According to ML-r2SCAN, a Ta₃Ni electrode on a-HfO₂, with 7 O/nm² at the interface (remark: a learned potential made the glass; this method failed a lab check) has an effective work function of 4.0 eV.
At the ML-r2SCAN level, a Tc₃Ni electrode on a-Al₂O₃ (remark: a learned potential made the glass; this method failed a lab check) shows an effective work function of 4.3 eV.
At the ML-r2SCAN level, an Ir₃Y electrode on a-HfSiO₄, with 4.5 O/nm² at the interface (remark: a learned potential made the glass; this method failed a lab check) shows an effective work function of 4.6 eV.
According to ML-r2SCAN, a crystalline TaInC₂ electrode on a-HfSiO₄ (remark: a learned potential made the glass; this method failed a lab check) has an effective work function of 4.6 eV.
According to ML-r2SCAN, a crystalline Re electrode on a-SiO₂ (remark: a learned potential made the glass; this method failed a lab check) has an effective work function of 4.5 eV.
At the ML-r2SCAN level, a La₃Ru electrode on a-HfO₂ (remark: a learned potential made the glass; this method failed a lab check) shows an effective work function of 3.3 eV.
At the ML-r2SCAN level, a Hf₃Ti electrode on a-HfSiO₄ (remark: a learned potential made the glass; this method failed a lab check) shows an effective work function of 3.9 eV.
According to ML-r2SCAN, crystalline HfTiC2 on amorphous ZrO2 with 7 O/nm² between them (remark: a learned potential made the glass; this method failed a lab check) has an effective work function of 3.6 eV.
According to ML-r2SCAN, a crystalline Cr₃Pt electrode on a-ZrO₂ (remark: a learned potential made the glass; this method failed a lab check) has an effective work function of 4.2 eV.
At the ML-r2SCAN level, Ti3Co on amorphous ZrO2 (remark: a learned potential made the glass; this method failed a lab check) shows an effective work function of 3.7 eV.
At the ML-r2SCAN level, a Ta₃Au electrode on a-HfSiO₄ (remark: a learned potential made the glass; this method failed a lab check) shows an effective work function of 4.3 eV.
According to ML-r2SCAN, a Ca₃Ba electrode on a-HfO₂ (remark: a learned potential made the glass; this method failed a lab check) has an effective work function of 3.2 eV.